# Learned estimates of DFT results for possibly hypothetical materials (not simulated directly)

| Formula | Space group | Method | Density of states at the Fermi level [per eV per atom] |
|---|---|---|---|
| Sc3KTe4 | R-3m, no. 166 | ML-r2SCAN | 0.453 |
| RhVSi2 | R-3m, no. 166 | ML-r2SCAN | 0.462 |